1. K2ZnBr4 in P21/m, (001) surface: ML-r2SCAN+rVV10 E<sub>vac</sub> − E<sub>VBM</sub> 6.3 eV